Machine-learning estimates, not calculations

β-Si3N4, Nb_{Si}–Ti_{Si} center by surrogate HSE -> binding energy E_b (energy released on pairing) for n-type limit, E_F = E_c -0.36 eV
monoclinic ZrO2 in P21/c, Sr on Zr's site next to interstitial Cl by ML-predicted HSE -> binding energy E_b (energy released on pairing) for Sr_{Zr}′′ + Cl_{i}^• -> (Sr_{Zr}-Cl_{i})′ 1.07 eV
α-Al2O3 in R-3c, N_{O}–S_{O} center by ML-predicted HSE -> binding energy E_b (energy released on pairing) for neutral pair from neutral constituents 0.42 eV
alpha-GaN, O_{N}–Mn_{i} center by estimated HSE -> binding energy E_b (energy released on pairing) for neutral pair from neutral constituents 0.26 eV
2H-WSe2, Cl_{Se}–Si_{W} center by surrogate HSE -> binding energy E_b (energy released on pairing) for Cl_{Se}^• + Si_{W}′ -> (Cl_{Se}-Si_{W})^× 0.86 eV
beta-Ga2O3 in C2/m, C_{O}–Mo_{Ga} center by ML-HSE -> binding energy E_b (energy released on pairing) for C_{O}′ + Mo_{Ga}^× -> (C_{O}-Mo_{Ga})′ 1.1 eV
2H-WS2, Ag_{W}–Mg_{W} center by ML-HSE -> binding energy E_b (energy released on pairing) for Ag_{W}′ + Mg_{W}′′ -> (Ag_{W}-Mg_{W})′′′ 0.09 eV
α-quartz SiO2, Cd_{Si}–H_{i} center by ML-HSE -> binding energy E_b (energy released on pairing) for Cd_{Si}′ + H_{i}^• -> (Cd_{Si}-H_{i})^× 2.3 eV